Machine-learning estimates for real and hypothetical materials

ML-r2SCAN meta-GGA run on RhPdNaO₄ (space group Imma, no. 74) finished: cohesive energy = 4.18 eV atom⁻¹
ML-r2SCAN meta-GGA run on Cu₈NiSc₃ (space group R3̄m, no. 166) finished: cohesive energy = 4.23 eV atom⁻¹
ML-r2SCAN meta-GGA run on Mn3NbCo5B4 (space group P1) finished: cohesive energy = 5.29 eV atom⁻¹
ML-r2SCAN meta-GGA run on ScLaSr₂O₅ (space group P4̄2₁m, no. 113) finished: cohesive energy = 6.28 eV atom⁻¹
ML-r2SCAN+rVV10 run on CuPtTe4 (space group P2/m) finished: cohesive energy = 3.57 eV atom⁻¹
ML-r2SCAN meta-GGA run on Nb₂ZrHfGe₂ (space group I4mm, no. 107) finished: cohesive energy = 6.15 eV atom⁻¹
ML-r2SCAN meta-GGA run on Sr₂PRhO₆ (space group C2/m, no. 12) finished: cohesive energy = 5.40 eV atom⁻¹
ML-r2SCAN+rVV10 run on CaPAg₂ (space group I4̄2d, no. 122) finished: cohesive energy = 3.44 eV atom⁻¹
ML-r2SCAN meta-GGA run on AuPt₂Mg₈ (space group C2/m, no. 12) finished: cohesive energy = 3.14 eV atom⁻¹
ML-r2SCAN meta-GGA run on Ba12La6MnAl3Ni2Ir6 (space group P-4m2) finished: cohesive energy = 4.17 eV atom⁻¹
ML-r2SCAN meta-GGA run on Ca2Fe4AsP3 (space group P-31m) finished: cohesive energy = 4.27 eV atom⁻¹
ML-r2SCAN meta-GGA run on Ga₂₇K₂CsO₄₂ (space group P2₁/c, no. 14) finished: cohesive energy = 4.76 eV atom⁻¹
ML-r2SCAN meta-GGA run on Sc2Pd5Ir5 (space group C2/m) finished: cohesive energy = 5.81 eV atom⁻¹
ML-r2SCAN+rVV10 run on AlCdK₂F₆ (space group I4/mmm, no. 139) finished: cohesive energy = 4.24 eV atom⁻¹
ML-r2SCAN+rVV10 run on Sc₁₀Na₄GeCN₂₄ (space group P6̄2m, no. 189) finished: cohesive energy = 5.52 eV atom⁻¹
ML-r2SCAN meta-GGA run on Rh₅Sc (space group Amm2, no. 38) finished: cohesive energy = 5.55 eV atom⁻¹
ML-r2SCAN meta-GGA run on SnCu₃La₃ (space group Cmcm, no. 63) finished: cohesive energy = 4.17 eV atom⁻¹
ML-r2SCAN meta-GGA run on Ga₃CoY (space group Pm3̄m, no. 221) finished: cohesive energy = 3.97 eV atom⁻¹
ML-r2SCAN meta-GGA run on Ti₂HfO₆ (space group P3̄1m, no. 162) finished: cohesive energy = 7.14 eV atom⁻¹
ML-r2SCAN meta-GGA run on Sb4Ge3 (space group I-4m2) finished: cohesive energy = 2.98 eV atom⁻¹
ML-r2SCAN+rVV10 run on Sr12HgBi5As6 (space group I4mm) finished: cohesive energy = 3.42 eV atom⁻¹
ML-r2SCAN meta-GGA run on In₈V₃MnAs₃O₂₈ (space group P2₁3, no. 198) finished: cohesive energy = 4.84 eV atom⁻¹
ML-r2SCAN meta-GGA run on Pt₂YGe₂B (space group P4/mmm, no. 123) finished: cohesive energy = 5.52 eV atom⁻¹
ML-r2SCAN meta-GGA run on Bi₂AuAg₂Cs₃ (space group C2/m, no. 12) finished: cohesive energy = 2.35 eV atom⁻¹
ML-r2SCAN meta-GGA run on MoRb₂O₂Cl₂F₂ (space group Imm2, no. 44) finished: cohesive energy = 4.27 eV atom⁻¹
ML-r2SCAN meta-GGA run on IrPt₂Ge (space group Fm3̄m, no. 225) finished: cohesive energy = 5.67 eV atom⁻¹
ML-r2SCAN meta-GGA run on Al₃AgCa (space group Cmcm, no. 63) finished: cohesive energy = 3.40 eV atom⁻¹
ML-r2SCAN meta-GGA run on Sr2Sc2Si3NiRu2 (space group R3m) finished: cohesive energy = 4.91 eV atom⁻¹
ML-r2SCAN+rVV10 run on GaAgBa (space group P2₁3, no. 198) finished: cohesive energy = 3.22 eV atom⁻¹
ML-r2SCAN meta-GGA run on In₂Nb₂Y₃O₃ (space group P6₃mc, no. 186) finished: cohesive energy = 5.81 eV atom⁻¹
ML-r2SCAN meta-GGA run on Ti5TaIr2 (space group P-4m2) finished: cohesive energy = 6.36 eV atom⁻¹
ML-r2SCAN meta-GGA run on Nb₃VCo₂Ge₉Pd₇ (space group R3, no. 146) finished: cohesive energy = 4.75 eV atom⁻¹